Output of a DFT surrogate for real and hypothetical materials (not calculations):

crystal	method	electron barrier [eV]
Zn(0001)/V2O5(001) interface	ML-r2SCAN+rVV10 with HSE06 band edges	0.53